orthorhombic CaSr3S4 (space group Pmm2, No. 25) was studied in ML-r2SCAN+rVV10, where its average electron effective mass equals 0.46 m0. Al34.2Zr6.4Si2.1O34.9N22.3 glass was studied in ML-r2SCAN (remark: a learned potential made the glass), where its dielectric constant κ (static) equals 11.7. Within ML-r2SCAN with HSE06 band edges, a substitutional Fe impurity at the Li site in tetragonal CaLiP (space group P4/nmm, No. 129) (optimal growth conditions for forming the defect) (remark: further charges may be stable) is found to have an energy of defect formation with the Fermi level at the gap centre of 0.69 eV. orthorhombic Mn8LaSr2Si8 (space group Pmmm, No. 47) was studied in ML-HSE06, where its estimated energy gap equals 0.00 eV. Within ML-r2SCAN with HSE06's shift, amorphous B45Cr45P10 oxide (remark: a learned potential made the glass; this method failed a lab check) is found to have an estimated band gap energy by the Tauc method of 3.97 eV. aluminum-indium-tellurium glass (30 at.% Al, 16 at.% In and 54 at.% Te) was studied in ML-r2SCAN+rVV10 (remark: a learned potential made the glass), where its E-modulus equals 31.6 GPa. AuTi on amorphous SiO2 was studied in ML-r2SCAN (remark: a learned potential made the glass), where its ideal work of separation with unrelaxed surfaces equals 1.14 J/m^2. Within ML-r2SCAN, quasi-harmonic to first order, tetragonal Cu2HfGe2 (space group I4/mmm, No. 139) is found to have a direction-averaged linear expansion coefficient αL(300 K) computed with the r2SCAN functional of 14.4 10⁻⁶/K. monoclinic Y4SiInSe2 (space group P2/m, No. 10) was studied in ML-r2SCAN+rVV10, where its estimated energy gap equals 0.00 eV. a bilayer of RuSe2Br2 was studied in ML-r2SCAN+rVV10 (remark: this method failed a lab check), where its work of adhesion equals 0.259 J/m^2. tetragonal SnAlEu2I2O3 (space group I4mm, No. 107) was studied in ML-r2SCAN+rVV10, where its shear modulus G equals 27.0 GPa. Within ML-HSE06, orthorhombic GaAsO4 (space group Cmcm, No. 63) is found to have an electronic dielectric constant of 3.34. Within ML-r2SCAN with hybrid band edges, a 4H-SiC channel with an amorphous Nb0.9Mg0.1O1.43N0.61 dielectric (remark: a learned potential made the glass; this method failed a lab check) is found to have an electron tunneling barrier of -0.74 eV. Within ML-r2SCAN, NaBiTe2 (space group I41/amd) is found to have a clamped-ion permittivity ε∞ computed with the r2SCAN functional of 23.9. trigonal Rh2Tl3Rb5Fr10F30 (space group P-31m, No. 162) was studied in ML-r2SCAN, where its estimated energy gap equals 1.87 eV. rhombohedral La2Te3 (0001) (space group R-3m, No. 166) (from the bulk band edges) was studied in ML-r2SCAN+rVV10, where its IP equals 6.14 eV. LiCd5As3Se (space group Ibca) was studied in ML-r2SCAN+rVV10, where its bulk modulus B equals 49.9 GPa. orthorhombic Ba3SiS5 (011) (space group Pnma, No. 62) was studied in ML-r2SCAN+rVV10, where its IP equals 4.19 eV. orthorhombic SnS (011) (space group Pnma, No. 62) was studied in ML-r2SCAN+rVV10, where its γ_surf equals 0.37 J/m^2. tetragonal Ga4Ti2Sc3N9 (102) (space group I-42m, No. 121) was studied in ML-RPBE, where its DFT (RPBE) adsorption energy for N* equals 0.15 eV. Within ML-r2SCAN+rVV10, monoclinic In2BiZnSe4 (10-1) (space group P2/m, No. 10) is found to have a γ_surf of 0.33 J/m^2. the interface of LaAl0.25Lu0.75O3 with Sr0.5Pb0.5Sn0.75Ti0.25O3 (substrate: NaNbO3(001)) was studied in an ML model of a dielectric-dependent hybrid with spin–orbit coupling (remark: this method failed a lab check), where its conduction band offset (Sr0.5Pb0.5Sn0.75Ti0.25O3 relative to LaAl0.25Lu0.75O3) equals -2.34 eV. N-terminated Ta2N(11−21) (ε-Fe2N structure) with a Cu3Au(111) overlayer was studied in ML-r2SCAN+rVV10 (remark: this method failed a lab check), where its interfacial work of separation equals 2.09 J/m^2. Si27B6Sr2.1O65 glass was studied in ML-r2SCAN with HSE06's shift (remark: a learned potential made the glass; this method failed a lab check), where its estimated band gap energy by the Tauc method equals 7.40 eV. The (001) surface of MgAl4O7 (space group C2/c) (from the bulk band edges) was studied in ML-HSE06, where its IP equals 8.98 eV. Within ML-r2SCAN+rVV10, Hf19.4W10.4O70.1 glass (remark: a learned potential made the glass) is found to have a density ρ of 7.69 g/cm^3. monoclinic Cr2TiMgO8 (space group P2_1/m, No. 11) was studied in ML-r2SCAN+U, with HSE06's ε∞, where its static relative permittivity equals 13.8. Within ML-HSE06, the O interstitial in cubic BP (space group F-43m, No. 216) (remark: further charges may be stable) is found to have a (0/+1) charge transition level above the VBM of 0.01 eV. NaAlTi2O6 (space group Pmc21) was studied in ML-PBE0 (remark: without LO-TO splitting), where its maximum zone-center phonon frequency (no LO-TO splitting) equals 867 cm^-1. SrF2(110) (fluorite structure) with a Co(0001) overlayer was studied in ML-r2SCAN+rVV10 with HSE06 band edges, where its n-type Schottky barrier height equals 3.85 eV. monoclinic PtONH (space group C2/m, No. 12) was studied in ML-r2SCAN+rVV10, quasi-harmonic to first order, where its direction-averaged linear expansion coefficient αL(300 K) computed with the r2SCAN functional equals 6.3 10⁻⁶/K. melilite-type ZnSr2Si2O7 was studied in ML-r2SCAN, where its bulk modulus B equals 98 GPa.